Predictions of a model fitted to DFT (not first-principles results)

Be(0001) on B2O3(01−11) (trigonal boria structure) by ML-r²SCAN+rVV10 (remark: this method failed a lab check) => work of separation 0.19 J/m²